Note: every value here is a machine-learned estimate of the named method's result; none was calculated or measured. Some random noise has been added.

The ML-estimated r²SCAN result for the relaxed separation work (lower of the values for leaving the impurity on the film or on the substrate) of the V(110)/rock salt-structured NaF(001) stack with silicon at 12.8 atoms per nm² between the layers (remark: not checked against measurements) is 0.1 J m⁻².
For the Bi/Ge(001) interface with zinc at a site normally held by Ge (remark: an idealized interface), the ML-estimated r²SCAN segregation energy (final minus initial energy as the dopant leaves the semiconductor interior for the best interface site) is -0.2 eV.
If ML-estimated HSE is used for the bromine–tungsten complex (BrSi–WGe) in zinc blende Si0.5Ge0.5 (ordered alloy), the resulting binding energy (energy cost of separating the pair) for neutral defects is about 1.4 eV.
In the case of an extra titanium atom between lattice sites at the interface that SiGe(110) forms with V (remark: an idealized interface), the segregation energy (energy change on moving the dopant from inside the semiconductor to its most stable interface site) from ML-estimated r²SCAN is -2.15 eV.
The ML-estimated r²SCAN functional places the relaxed separation work for rock salt-structured ZrC(001) coated with Ga(010), with an amount of sulfur equivalent to 0.44 ML at the boundary (remark: not checked against measurements) at about 1.0 J m⁻².
At the ML-estimated r²SCAN level, the segregation energy per atom (most stable interface position minus a position inside the semiconductor) for gallium on the Ge sublattice at the Gd5Si3/Ge(111) interface (remark: an idealized interface) is about -0.19 eV.
With ML-estimated HSE, the cumulative binding energy for the dopant-decorated vacancy Zn2P2V in diamond cubic Si (Fd-3m) (remark: all defects neutral) is 7.3 eV.
Within the ML-estimated r²SCAN approximation, the energy of segregation (dopant at the optimal interface site minus dopant in the semiconductor) for interstitial sulfur in the interfacial region of ZrSi (FeB type)/Si(110) (remark: an idealized interface) takes the value -1.12 eV.
Entry for Ni on Zn's site next to interstitial Cl in zinc-blende ZnS (F-43m): ML-estimated HSE binding energy (positive if they attract) (between neutral defects) = about 3.09 eV.
ML-estimated HSE predicts the binding energy Eb for neutral defects (energy cost of separating the pair) for Ag on Si's site next to interstitial Ti in diamond cubic Si (Fd-3m) to be 1.7 eV.
Within the ML-estimated HSE approximation, the association energy for neutral pair from neutral constituents (> 0 is attractive) for a Cu substitutional on Si adjacent to a Se substitutional on Si in zincblende SiGe (alloy in an ordered configuration) takes the value 1.5 eV.
For reference, the ML-estimated r²SCAN work of adhesion (energy per area to part the interface into relaxed surfaces, leaving the impurity where the energy is lower) for TiO2(100) (rutile type) covered first with 11.8 atoms of sulfur per square nanometre and then with Os(0001) (remark: not checked against measurements) is 0.33 J m⁻².
Property: interface segregation energy (lowest-energy interface site minus semiconductor bulk site); system: a single zirconium interstitial at the interface of Ge(111) with an overlayer of ZrSi2 (remark: an idealized interface); ML-estimated r²SCAN value: -2.7 eV.
ML-estimated HSE | the Fe_Ti–Al_i complex in rutile TiO2 | binding energy (positive if they attract) (between neutral defects) | 4.1 eV
